Estimates for ideal, clean interfaces

Formula & Method & Work of separation [J/m²] \\
\hline
Nb(110) with a LuIr$_2$(111) overlayer & ML-estimated r2SCAN+rVV10 & 5.33 \\
BeTe(110) with an AgAlTe$_2$(101) overlayer & ML-estimated r2SCAN+rVV10 & 0.22 \\